# Learned estimates of DFT results

| crystal | symmetry | case | method | result |
|---|---|---|---|---|
| tetragonal GeAl2 | No. 139 | (001) surface plane | ML-r2SCAN meta-GGA | S adsorption energy (r2SCAN) -1.08 eV |
| ErGa5Co5Rh3W2 | R3m | (11-20) surface | an ML model of the study of adsorption in HSE06 (starting from r2SCAN's structures) | E_ads(S) from HSE06 -2.64 eV |
| Cu2Sn5O12 | P-1 | (112) surface | ML-RPBE | RPBE-calculated adsorption energy E_ads for CH3 0.15 eV |
| cubic InBi (indium bismuthide) | No. 225 | (331) surface plane | ML-RPBE | RPBE-calculated adsorption energy E_ads for CH3 1.26 eV |